According to ML-DFT-HSE06, an In_Ge center in Al2BaGe2O8 feldspar (remark: further charges may be stable) has a (0/-) defect level above the top of the valence band of 1.73 eV. At the ML-DFT-r2SCAN level, a (10-11)-oriented hexagonal niobium diboride surface (No. 191) shows an adsorption energy E_ads of Cl at the r2SCAN level of -1.39 eV. At the ML-r²SCAN+rVV10 level, P6/mmm TaB2(10-12) on Pnma Ca2Ge(100) (remark: this method failed a lab check) shows a work of separation of 2.20 J/m^2. According to ML-DFT-HSE06, a (20-1)-oriented monoclinic Ti2Ga2O7 surface (No. 12) (from the bulk band edges) has an E_vac − E_VBM of 8.93 eV. At the ML-r²SCAN, without spin-orbit coupling, over all directions level, triclinic Zn9Mg5B4S20 (No. 1) shows an electron band mass of 0.37 m0. At the ML-DFT-r2SCAN level, amorphous SiO2/HfO2 with an oxide layer of 50% Lu and 50% Nb, at 3.6×10¹⁴ cations/cm² (remark: a learned potential made the glass; this method failed a lab check; the HfO2 is largely crystalline) shows a ΔV_th of -0.066 V. According to ML-r²SCAN+D4, La6Mn7Co7Cu4 (R-3m) has a compression modulus of 76 GPa. At the ML-DFT-r2SCAN level, Zr14Zn7Ga2Si7S31 (I-42m) shows a shear modulus G of 44.7 GPa. According to ML-DFT-r2SCAN, non-crystalline B9N22Si69 (mass density 2.429 g cm⁻³) (remark: a learned potential made the glass) has a total dielectric constant (electronic + ionic) of 16.0. According to ML-r²SCAN with HSE06 band edges, a Lu_Zn center in cubic Zn3CdSe4 (No. 215) (under the most favorable growth conditions for the defect) (remark: further charges may be stable) has a formation energy (E_F = E_g/2) of 0.66 eV. According to ML-r²SCAN+rVV10, LiBaSbCl6 (P312) (at 300 K) has a k_L (no isotope scattering) of 0.69 W/mK. According to ML-r²SCAN+rVV10, C33H33Fe3MoO3P3 (R3) has an electron band mass of 11.9 m0.